Estimated by a model fitted to DFT

| Crystal | Case | Method | Remark | Result |
|---|---|---|---|---|
| θ-Al2O3 | nearest-neighbour pair of P on the Al sublattice and Re occupying one Al site | ML-estimated HSE06 | shallow levels aren't counted | thermodynamic charge transition level (+4/+3) from the valence band 1.32 eV |
| α-quartz SiO2 | nearest-neighbor pair of substitutional Y on the Si sublattice and Sn on the Si site | ML-estimated HSE06 | - | binding energy of the pair in charge state -1 -0.08 eV |